Estimated by a model fitted to DFT

{"formula": "HfO2", "sg": "Pca21", "case": "C on O's site next to W on Hf's site", "xc": "ML-HSE06", "pair binding energy at total charge -6 [eV]": -0.6}
{"formula": "bulk 2H-WS2", "case": "first-neighbour pair formed by Ti on the W sublattice and a single O atom replacing S", "xc": "ML-HSE06", "remark": "shallow levels aren't counted", "0/-1 charge-state transition energy above the VBM [eV]": 0.2}
{"formula": "alpha-quartz SiO2", "sg": "P3221", "case": "C on O's site next to Ca on Si's site", "xc": "surrogate HSE06", "remark": "shallow levels aren't counted", "energy of the 0/-1 transition above the valence band top [eV]": 4.6}
{"formula": "wurtzite AlN", "sg": "P63mc", "case": "Sn on Al's site next to a vacancy of Al", "xc": "ML-estimated HSE06", "binding energy of the pair in charge state +1 [eV]": 0.37}
{"formula": "alpha-Al2O3", "sg": "R-3c", "case": "Si on the Al sublattice with a single As atom replacing O as its nearest neighbour", "xc": "ML-HSE06", "remark": "shallow levels aren't counted", "energy of the +6/+5 transition above the valence band top [eV]": 0.21}
{"formula": "zinc-blende GaAs", "case": "Re on Ga's site next to interstitial F", "xc": "estimated HSE06", "fixed-charge binding energy (q = -1) [eV]": 0.32}
{"formula": "zinc-blende GaP", "case": "nearest-neighbor pair of a V_Ga vacancy and magnesium in place of one gallium atom", "xc": "ML-estimated HSE06", "binding energy when E_F lies at the valence band's top [eV]": 1.03}
{"formula": "Rh", "sg": "Fm-3m", "case": "migration of interstitial F, fcc", "xc": "ML-estimated r2SCAN", "activation energy for migration [eV]": 0.66}
{"formula": "4H-SiC", "sg": "P63mc", "case": "Bi at a site normally held by Si as a nearest neighbour of an extra H atom between lattice sites", "xc": "ML-predicted HSE06", "remark": "shallow levels aren't counted", "CBM-referenced depth of ε(+2/0) [eV]": 2.02}
{"formula": "Cu2O", "sg": "Pn-3m", "case": "interstitial zinc diffusion, cuprite, charge 0", "xc": "ML-r2SCAN", "long-range migration barrier [eV]": 0.42}
{"formula": "fluorite CaF2", "case": "+2 state of vacancy-assisted Mo on Ca sites (with V_Ca)", "xc": "surrogate r2SCAN", "migration enthalpy [eV]": 2.86}
{"formula": "sphalerite ZnSe", "case": "O_Se substitutional defect as a nearest neighbour of one S atom in place of a host Se atom", "xc": "ML-predicted HSE06", "binding energy (positive if they attract) (O_Se(0) + S_Se(0) → O_Se–S_Se(0)) [eV]": 0.09}
{"formula": "cubic Sc2O3", "sg": "Ia-3", "case": "Al substituting for Sc paired with a vacancy on the Sc site", "xc": "surrogate HSE06", "binding energy of the pair in charge state 0 [eV]": 0.61}
{"formula": "diamond-cubic Ge", "sg": "Fd-3m", "case": "interstitial C next to interstitial vanadium (V, which isn't a vacancy)", "xc": "ML-estimated hybrid DFT (HSE06)", "remark": "shallow levels aren't counted", "transition level above valence band (0/-1) [eV]": 0.68}
{"formula": "hexagonal La2O3", "case": "Al-on-La substitution as a nearest neighbour of a single O atom replacing La", "xc": "ML-predicted HSE06", "association energy for Al_La(0) + O_La(+1) → Al_La–O_La(+1) [eV]": 0.63}
{"formula": "B1 MgO", "case": "manganese interstitial beside substitutional lutetium on the magnesium sublattice", "xc": "ML-estimated HSE06", "remark": "shallow levels aren't counted", "depth of the +4/+3 level below the CBM [eV]": 5.42}
{"formula": "rutile GeO2", "case": "Ba on Ge's site next to Ca on Ge's site", "xc": "ML-predicted HSE06", "remark": "shallow levels aren't counted", "transition level above valence band (-3/-4) [eV]": 2.78}
{"formula": "zircon-type HfSiO4", "case": "one Ge atom in place of a host Hf atom and W at a site normally held by Hf on neighbouring sites", "xc": "ML-estimated HSE06", "remark": "shallow levels aren't counted", "-3/-4 charge-state transition energy above the VBM [eV]": 6.72}
{"formula": "diamond cubic elemental silicon", "case": "defect pair of a Na interstitial and a vanadium interstitial", "xc": "estimated HSE", "remark": "shallow levels aren't counted", "transition level above valence band (+1/0) [eV]": 0.92}
{"formula": "rutile SnO2", "case": "complex of Zn in place of one Sn atom and a C interstitial", "xc": "estimated HSE06", "remark": "shallow levels aren't counted", "charge transition level (+2/0) below the conduction band minimum [eV]": 0.24}
{"formula": "Pt", "sg": "Fm-3m", "case": "Zr_Pt with a neighbouring V_Pt, fcc", "xc": "estimated r2SCAN", "migration barrier [eV]": 1.59}
{"formula": "β-Si3N4", "case": "Pd on interstitial sites, q = +2", "xc": "estimated r2SCAN", "energy barrier for diffusion (excluding formation) [eV]": 0.4}
{"formula": "rock-salt TiC", "case": "Cd_Ti with a neighbouring V_Ti", "xc": "ML-r2SCAN", "migration barrier [eV]": 4.18}
{"formula": "wurtzite GaN", "case": "Sb_Ga-N_i pair", "xc": "ML-estimated HSE06", "remark": "shallow levels aren't counted", "+3/+2 level below the conduction band minimum [eV]": 2.69}
{"formula": "BN", "sg": "F-43m", "case": "interstitial Cr as a nearest neighbour of Mn substituting for B", "xc": "ML-estimated HSE06", "complex binding energy for total charge 0 [eV]": 2.46}
{"formula": "m-ZrO2", "case": "Al_Zr-Li_Zr complex", "xc": "ML-predicted HSE06", "binding energy, neutral complex from neutral partners [eV]": 1.37}
{"formula": "β-Ga2O3", "case": "one N atom in an interstitial position next to interstitial H", "xc": "ML-predicted HSE06", "remark": "shallow levels aren't counted", "(+3/+2) level measured from the valence band maximum [eV]": 0.88}
{"formula": "wurtzite ZnO", "case": "nearest-neighbour pair of one La atom in place of a host Zn atom and the Sr_Zn substitutional defect", "xc": "ML-predicted HSE06", "binding energy (attraction positive) for La_Zn(+1) + Sr_Zn(0) → La_Zn–Sr_Zn(+1) [eV]": -0.01}
{"formula": "bixbyite In2O3", "case": "one Cu atom in an interstitial position adjacent to a vacant In site", "xc": "ML-HSE06", "remark": "shallow levels aren't counted", "energy of the +2/+1 transition above the valence band top [eV]": 0.96}
{"formula": "bulk 2H-MoS2", "case": "complex of a F_S substitution and a Cl_i interstitial", "xc": "ML-predicted HSE06", "binding energy evaluated at the valence band's top [eV]": 0.21}
{"formula": "zinc-blende AlAs", "case": "interstitial Sb atom with charge +1", "xc": "ML-estimated r2SCAN", "migration barrier [eV]": 0.97}
{"formula": "HfZrO4", "sg": "Pc", "case": "Ba at a site normally held by Zr adjacent to Si occupying one Hf site, an ordered alloy", "xc": "ML-estimated HSE06", "remark": "shallow levels aren't counted", "location of ε(0/-2) above the valence band edge [eV]": 1.85}